Estimated by a model fitted to DFT

Rh(111) on FeB-structured HfSi(210); surrogate r2SCAN+rVV10 (remark: this method has passed no lab check, and failed one on pairs that react); work of separation (WoS) 4.6 J/m2
Pt(100) grown on Ca$_2$Sn(001); surrogate r2SCAN+rVV10 (remark: this method failed a lab check: work of separation); work of interfacial separation 3.3 J/m2
Co$_2$Si(100) grown on RbAlF$_4$(001); surrogate r2SCAN+rVV10 (remark: this method failed a lab check: work of separation); work of interfacial separation 0.23 J/m2
HfTe$_3$(001) grown on Co$_2$MnGe(110); surrogate r2SCAN+rVV10; work of interfacial separation 1.8 J/m2
RbLaO$_2$(0001) grown on tetragonal HfO$_2$(101); surrogate r2SCAN+rVV10; work of interfacial separation 0.37 J/m2
Ti(10$\bar{1}$0) grown on Zr$_2$N$_2$S(0001); surrogate r2SCAN+rVV10 (remark: this method failed a lab check: work of separation); work of interfacial separation 3.91 J/m2
Y(0001) on SiO2(101) (α-cristobalite structure); surrogate r2SCAN+rVV10 (remark: this method failed a lab check: a work of adhesion's change between two substrates); work of separation (WoS) 0.92 J/m2
Al$_3$Sc(111) on MnP-structured NiGe(011); surrogate r2SCAN+rVV10 (remark: this method has passed no lab check, and failed one on pairs that react); work of separation (WoS) 2.36 J/m2
I4/mmm In(101) on P-6m2 NbN(10-12); surrogate r2SCAN+rVV10; work of interfacial separation 2.6 J/m2
V$_3$Ge(100) grown on LaTe(100); surrogate r2SCAN+rVV10; work of interfacial separation 2.3 J/m2
ZrSe$_3$(001) grown on TlF(100); surrogate r2SCAN+rVV10; work of interfacial separation 0.29 J/m2
YB$_{12}$(100) grown on LaBi(100); surrogate r2SCAN+rVV10; work of interfacial separation 1.56 J/m2